Machine-learning estimates, not calculations

2H-WS2 (P63/mmc), complex of substitutional La on the W sublattice and an extra, interstitial S atom
functional: ML-HSE06
remark: shallow levels aren't counted
transition level above valence band (-1/-2): 0.92 eV

c-BAs, one S atom in place of a host As atom directly beside Ba occupying one B site
functional: estimated HSE06
remark: shallow levels aren't counted
energy of the +2/+1 transition above the valence band top: 0.04 eV

zinc-blende GaAs, vacancy on the arsenic site paired with interstitial sodium
functional: ML-predicted HSE06
binding energy with pair and constituents neutral: 1.55 eV

wurtzite ZnO (P63mc), extra, interstitial N atom beside substitutional N on the O sublattice
functional: ML-estimated HSE06
binding energy (positive if they attract) (N_O(0) + N_i(+1) → N_O–N_i(+1)): 1.76 eV

θ-Al2O3, Sn_i carrying total charge +2
functional: ML-r2SCAN
migration barrier: 1.18 eV

4H-SiC, one F atom in place of a host C atom and Mg at a site normally held by Si on neighbouring sites
functional: ML-estimated HSE06
binding energy (positive if they attract) (F_C(+1) + Mg_Si(-2) → F_C–Mg_Si(-1)): 2.83 eV

β-Ga2O3 (C2/m), complex of an O vacancy and a C interstitial
functional: surrogate HSE06
remark: shallow levels aren't counted
location of ε(+4/+3) above the valence band edge: 1.67 eV

La2O3 (P-3m1), interstitial Sn atom [+2], hexagonal
functional: estimated r2SCAN
kinetic barrier to long-range diffusion: 1.23 eV

hafnon, HfSiO4, Al at a Si site next to In substituting for Si
functional: ML-estimated HSE06
remark: shallow levels aren't counted
ε(-1/-2) − E_V: 1.32 eV

wurtzite GaN, Na on Ga's site next to a vacancy of Ga
functional: ML-HSE06
remark: shallow levels aren't counted
E(+1/0) − E_VBM: 0.9 eV

GaP, Ta atom at an interstitial site in the +5 charge state, zinc-blende
functional: ML-predicted r2SCAN
energy barrier for diffusion (excluding formation): 2.51 eV

wurtzite AlN, substitutional Nb on the Al site next to a single Cl interstitial
functional: estimated HSE06
remark: shallow levels aren't counted
ε(0/-1) above the valence band maximum: 4.35 eV

germanium, complex of a manganese interstitial and interstitial sodium
functional: ML-predicted HSE06
remark: shallow levels aren't counted
(+1/0) level measured from the valence band maximum: 0.73 eV

monoclinic ZrO2, missing Zr atom beside S on the O site
functional: ML-predicted HSE06
binding energy (positive if they attract) (S_O(0) + v_Zr(-4) → S_O–v_Zr(-4)): 1.66 eV

rhombohedral LaAlO3, complex of an Ag_Al substitution and an extra, interstitial Na atom
functional: surrogate HSE06
remark: shallow levels aren't counted
(0/-1) level measured from the valence band maximum: 1.3 eV

zinc-blende InP, one Se atom in place of a host P atom directly beside a single F atom replacing P
functional: ML-estimated HSE06
binding energy in the neutral charge state: 0.48 eV

silicon, Ru_Si substitutional defect and a single Li interstitial on neighbouring sites
functional: estimated HSE06
remark: shallow levels aren't counted
location of ε(+3/+2) above the valence band edge: 0.06 eV

polar orthorhombic HfO2, N_O-Sc_Hf complex
functional: estimated HSE06
remark: shallow levels aren't counted
transition level for 0/-1 relative to the VBM: 2.19 eV

α-SnO, substitutional Ge on the Sn site and the Ge-on-Sn substitution on neighbouring sites
functional: surrogate HSE06
binding energy (positive if they attract) (Fermi level at the valence band's top): -0.03 eV

garnet Y3Al5O12, interstitial Co, q = +1
functional: surrogate r2SCAN
long-range migration barrier: 0.65 eV

α-quartz SiO2, S on O's site next to interstitial N
functional: ML-predicted HSE06
remark: shallow levels aren't counted
ε(0/-1) referenced to the valence band edge: 4.22 eV

rutile SnO2 (P42/mnm), F on the O sublattice as a nearest neighbour of substitutional C on the O site
functional: ML-predicted HSE06
remark: shallow levels aren't counted
+7/+5 charge-state transition energy above the VBM: 0.83 eV

2H-WSe2 (P63/mmc), F at a Se site paired with an extra, interstitial W atom
functional: ML-HSE06
remark: shallow levels aren't counted
E(+1/0) − E_VBM: 1.12 eV

sinoite (Si2N2O), complex of F substituting for N and the Be interstitial at nearest-neighbour separation
functional: estimated HSE06
remark: shallow levels aren't counted
ε(+4/+2) referenced to the valence band edge: 1.32 eV

carbon (Fd-3m), interstitial vanadium diffusion, diamond-cubic, charge state +2
functional: ML-predicted DFT-r2SCAN
migration barrier: 2.4 eV

rutile TiO2, complex of Ag substituting for Ti and Ba on the Ti sublattice at nearest-neighbour separation
functional: ML-predicted HSE06
remark: shallow levels aren't counted
transition level for -3/-5 relative to the VBM: 1.43 eV

Hf0.5Zr0.5O2 in hafnia's polar orthorhombic form, with Hf and Zr in alternate (001) planes, Ge on Zr's site next to Ti on Hf's site
functional: ML-predicted HSE06
remark: shallow levels aren't counted
transition level above valence band (-1/-3): 4.28 eV

InGaZnO4 (P2/m), Lu at a Zn site paired with Zr substituting for Ga, an ordered alloy
functional: surrogate HSE06
binding energy at E_F = mid-gap: -0.16 eV

rock-salt MgO, F on O's site next to a vacancy of O
functional: ML-HSE06
E_B (neutral): 0.16 eV

CdTe (F-43m), vacancy-assisted Sn on Cd sites (with V_Cd) carrying total charge 0, zinc-blende
functional: estimated r2SCAN
diffusion barrier: 1.46 eV

zinc-blende ZnTe, As on Zn's site next to Ga on Zn's site
functional: estimated HSE06
remark: shallow levels aren't counted
E(+1/0) − E_VBM: 0.8 eV

bixbyite In2O3 (Ia-3), S in place of one O atom paired with interstitial C
functional: ML-estimated HSE06
remark: shallow levels aren't counted
location of ε(+2/0) above the valence band edge: 2.31 eV